Surrogate-model predictions for known or invented materials (not calculations)

Within ML-r²SCAN+rVV10 with HSE06 band edges, the Bi(01$\bar{1}$2)–1L BiOBr interface (remark: this method failed a lab check) is found to have an electron barrier of -0.3 eV.
The (1-10) surface of Sr4CuSn (P-1) was studied in ML-r²SCAN, where its surface energy equals 0.5 J/m².
BaYO₄B (P6̄m2, #187) was studied in ML-r²SCAN, where its mean lattice thermal conductivity with one isotope of each element at 300 K by the Boltzmann equation in r2SCAN equals 2.7 W/(m K).
an In$_{0.6875}$Al$_{0.25}$Ga$_{0.0625}$As/In$_{0.8125}$Ga$_{0.1875}$As$_{0.625}$Sb$_{0.375}$ heterostructure on a (001) InP substrate was studied in ML-HSE06 with spin–orbit coupling (remark: this method failed a lab check), where its electron barrier from the first layer into the second equals -0.1 eV.